Estimated by a model fitted to DFT

* monoclinic ZrO2 (P21/c), complex of substitutional F on the O site and Fe substituting for Zr at nearest-neighbour separation: estimated HSE06 defect-pair binding energy for F_O(+1) + Fe_Zr(+1) → F_O–Fe_Zr(+2) -0.14 eV
* HfSiO4 (I41/amd), nearest-neighbor pair of a F atom at an interstitial site and a N atom occupying an O site: estimated HSE06 defect-pair binding energy for N_O(+5) + F_i(0) → N_O–F_i(+5) 2.59 eV
* diamond cubic Si (Fd-3m), Cl_i interstitial paired with a Co_i interstitial: ML-estimated HSE06 binding energy (positive if they attract) (Cl_i(+1) + Co_i(+1) → Cl_i–Co_i(+2)) 0.01 eV
* zinc-blende AlAs (F-43m), C on the Al sublattice adjacent to W on the Al sublattice: ML-estimated HSE06 energy released by the reaction C_Al(0) + W_Al(0) → C_Al–W_Al(0) 0.87 eV